{"compound": "GaNbCo2", "space_group": "P6_3/mmc", "method": "ML-DFT (r2SCAN)", "formation energy [eV/atom]": -0.22}
{"compound": "HfEr2S5", "space_group": "C2/m", "method": "ML-DFT (r2SCAN)", "formation energy [eV/atom]": -2.17}
{"compound": "La5Ge2Te2", "space_group": "Cmce", "method": "ML-DFT (r2SCAN)", "formation energy [eV/atom]": -1.29}
{"compound": "Cr4Ti12Sb3As21", "space_group": "Amm2", "method": "ML-DFT (r2SCAN)", "formation energy [eV/atom]": -0.67}
{"compound": "GeAl5In7", "space_group": "Imm2", "method": "ML-DFT (r2SCAN)", "formation energy [eV/atom]": 0.13}
{"compound": "Ir2AsO7", "space_group": "P2/c", "method": "ML-r2SCAN+rVV10", "formation energy [eV/atom]": -0.90}
{"compound": "MgCaSrP2", "space_group": "P-1", "method": "ML-LAK", "formation energy [eV/atom]": -1.20}
{"compound": "PtOs3", "space_group": "R3m", "method": "ML-DFT (r2SCAN)", "formation energy [eV/atom]": 0.12}